Machine-learning estimates, not calculations

When a calcium pyrotantalate (100)/lanthanum nitride (100) stack is calculated with ML-estimated r2SCAN+rVV10, the separation work is 1.5 J m⁻².
When Pnma HfSi(001) on I4/mmm Ca4Sb2O(001) is calculated with ML-estimated r2SCAN+rVV10 (remark: this method failed a lab check: work of separation), the separation work is 1 J m⁻².
We ran ML-estimated r2SCAN+rVV10 on a ceria(110)/cobalt(II) fluoride (110) stack and found that its separation work is 0.9 J m⁻².
We ran ML-estimated r2SCAN+rVV10 on P6222 NbSi2(10-10) on P6/mmm ScB2(10-11) and found that its separation work is 2.8 J m⁻².
We ran ML-estimated r2SCAN+rVV10 on a trichromium silicide (111)/potassium bromide (100) stack (remark: this method failed a lab check: work of separation) and found that its separation work is 0.6 J m⁻².
We ran ML-estimated r2SCAN+rVV10 on a Cd<sub>2</sub>GeAs<sub>4</sub>(100)/yttrium iodide (0001) stack and found that its separation work is 0.2 J m⁻².
When a calcium(100)/ZrW<sub>2</sub>(111) stack is calculated with ML-estimated r2SCAN+rVV10, the separation work is 2.4 J m⁻².
When AgMg(110) on titanium carbide (001) (rock salt type) is calculated with ML-estimated r2SCAN+rVV10 (remark: this method has passed no lab check, and failed one on pairs that react), the ideal work of separation (W<sub>sep</sub>) is 1.7 J m⁻².